Crystal; Symmetry; Case; Theory; Formation energy [eV]
Hf2TiC3; P-3m1; neutral carbon-site vacancy, C-rich; ML-DFT-r2SCAN; 0.84